These calculated values have been blurred a little, so none is exact

Al2O3, +3 state of the Cr interstitial, corundum, unpaired electrons: 3 / approximate r2SCAN (remark: 1 of the search's elastic bands or relaxations gave no result, which could hide a lower path) / activation energy for migration (along [0 0 1]) 3.27 eV
Cu, Cr on the Cu site paired with a Cu vacancy, fcc / approximate r2SCAN / diffusion barrier (in all three dimensions) 1.07 eV
Pt in Fm-3m, vacancy-assisted Ni on Pt sites (with V_Pt), fcc / approximate r2SCAN / migration barrier (in all three dimensions) 1.38 eV
ZnS in F-43m, N hopping via vacancies, zinc-blende, on S's site, paired with a vacancy of S, charge +1 / approximate HSE06 / migration barrier (in all three dimensions) 2.98 eV
Ga2O3, +1 state of interstitial Au atoms, β-phase / approximate r2SCAN / kinetic barrier to long-range diffusion (along [0 1 0]) 0.77 eV
rutile GeO2, F interstitial in the -1 charge state / approximate r2SCAN / migration barrier (along [0 0 1]) 0.71 eV
In2O3 in Ia-3, vanadium migration by the interstitial mechanism, bixbyite, charge +3, unpaired electrons: 2 / approximate HSE06 hybrid DFT / three-dimensional migration energy 1.39 eV
BN, Ni on interstitial sites with charge 0, zinc-blende / approximate r2SCAN / hopping barrier for long-range diffusion (in all three dimensions) 1.54 eV
anatase TiO2, diffusing Ga interstitials, q = +3 / approximate HSE06 / migration barrier (in all three dimensions) 1.46 eV
TiN, As_N bound to a nearest-neighbour N vacancy, rock-salt / approximate r2SCAN / migration barrier (in all three dimensions) 2.99 eV
SnO in P4/nmm, migration of interstitial La, tetragonal, charge +3 / approximate r2SCAN (remark: In r2SCAN a form with the displaced host atom further from the guest, or the host further rearranged, lies up to 0.3 eV below the lowest compact form) / rate-limiting migration barrier (within the (0 0 1) plane) 1.64 eV
CdTe in F-43m, Li(Cd) diffusing via V(Cd) with charge -3, zinc-blende / approximate r2SCAN (remark: The guest and the vacancy have formal charges of one sign, so they may repel, and be kept together only by the definition) / migration enthalpy (in all three dimensions) 0.79 eV